Machine-learning estimates, not calculations

TiN(001) on TaSi2(0001) (C40 structure) was studied in ML-r2SCAN+rVV10 (remark: this method has passed no lab check, and failed one on pairs that react), where its interfacial work of separation equals 2.42 J m-2.
a film of silver(110) on molybdenum diphosphide (010) was studied in ML-r2SCAN+rVV10, where its interfacial work of separation equals 1.48 J m-2.
Within ML-r2SCAN+rVV10, a film of tantalum diboride (101̄1) on barium peroxide (110) (remark: this method failed a lab check: work of separation) is found to have an interfacial work of separation of 1.1 J m-2.
Within ML-r2SCAN+rVV10, a film of HfMo₂(110) on magnesium scandium sulfide (110) (remark: this method failed a lab check: work of separation) is found to have an interfacial work of separation of 2.33 J m-2.
Within ML-r2SCAN+rVV10, a film of Nb₅N₆(101̄0) on CoPt(001) is found to have an interfacial work of separation of 4.42 J m-2.
Within ML-r2SCAN+rVV10, a niobium(110)/rutile-type osmium dioxide (110) stack (remark: this method has passed no lab check, and failed one on pairs that react) is found to have an interfacial work of separation of 4.31 J m-2.
Within ML-r2SCAN+rVV10, a film of SrSn(010) on niobium-germanium(110) is found to have an interfacial work of separation of 1.54 J m-2.
Within ML-r2SCAN+rVV10, Pnma LaYO3(100) on Pm-3m ScF3(100) is found to have an interfacial work of separation of 1.64 J m-2.
Within ML-r2SCAN+rVV10, a film of SrGa₄O₇(100) on GaO₂H(100) is found to have an interfacial work of separation of 1.35 J m-2.
a film of dimolybdenum nitride (001) on cubic zirconia(111) was studied in ML-r2SCAN+rVV10 (remark: this method failed a lab check: work of separation), where its interfacial work of separation equals 1.99 J m-2.
Within ML-r2SCAN+rVV10, a platinum(001)/ruthenium diboride-type ruthenium diboride (210) stack (remark: this method has passed no lab check, and failed one on pairs that react) is found to have an interfacial work of separation of 4.39 J m-2.
Within ML-r2SCAN+rVV10, a film of ditungsten boride (101) on NbGa₃(112) is found to have an interfacial work of separation of 3.89 J m-2.
Within ML-r2SCAN+rVV10, a film of scandium monosulfide (100) on cubic carbon(111) (remark: this method failed a lab check: work of separation) is found to have an interfacial work of separation of 3.74 J m-2.
a bismuth(0001)/K2NiF4-type strontium orthotitanate (001) stack was studied in ML-r2SCAN+rVV10 (remark: this method failed a lab check: a work of adhesion's change between two substrates), where its interfacial work of separation equals 0.36 J m-2.
a film of rhenium(101̄0) on Ta₂Se(001) was studied in ML-r2SCAN+rVV10, where its interfacial work of separation equals 1.5 J m-2.
a gallium(010)/alumina(112̄0) (corundum type) stack was studied in ML-r2SCAN+rVV10 (remark: this method failed a lab check: a work of adhesion's change between two substrates), where its interfacial work of separation equals 0.95 J m-2.
a film of scandium tantalate (111̄) on yttrium nitride (100) was studied in ML-r2SCAN+rVV10, where its interfacial work of separation equals 1.42 J m-2.
a film of hexagonal cobalt(0001) on molybdenum disilicide (110) was studied in ML-r2SCAN+rVV10, where its interfacial work of separation equals 4.22 J m-2.
a lead(111)/fluorite-type nickel disilicide (110) stack was studied in ML-r2SCAN+rVV10 (remark: this method has passed no lab check, and failed one on pairs that react), where its interfacial work of separation equals 1.21 J m-2.
Within ML-r2SCAN+rVV10, P6/mmm YCu5(10-10) on I4/mcm Hf2Si(101) is found to have an interfacial work of separation of 3.34 J m-2.
Within ML-r2SCAN+rVV10, a film of tungsten carbide (101̄0) on yttrium platinum antimonide (100) (remark: this method failed a lab check: work of separation) is found to have an interfacial work of separation of 2.66 J m-2.
Within ML-r2SCAN+rVV10, P4/mmm BaNb4O6(100) on P42/mnm GeO2(100) (remark: this method failed a lab check: work of separation) is found to have an interfacial work of separation of 2.15 J m-2.
Within ML-r2SCAN+rVV10, R3m RbIO3(11-20) on F-43m ScNiSb(110) is found to have an interfacial work of separation of 2.71 J m-2.
Within ML-r2SCAN+rVV10, a film of zirconium pentatelluride (010) on Cu₂HgSiSe₄(010) (remark: this method failed a lab check: work of separation) is found to have an interfacial work of separation of 0.25 J m-2.